Surrogate-model predictions

{"compound": "orthorhombic Sr3SiO(100) on cubic cadmium sulfide (110)", "method": "ML-estimated r2SCAN+rVV10", "W_sep [J m⁻²]": 1.5}